Calculated results with some random noise added

| Formula | Symmetry | Case | Functional | Result |
|---|---|---|---|---|
| Si-I | - | Au on Si's site next to a vacancy of Si | approximate HSE06 | binding energy (positive if they attract) (between neutral defects) 3.09 eV |
| HfZrO4 | Pc | Al on Hf's site next to W on Hf's site, an ordered alloy | approximate HSE06 | fixed-charge binding energy for Al_Hf(0) + W_Hf(+2) → Al_Hf–W_Hf(+2) 0.29 eV |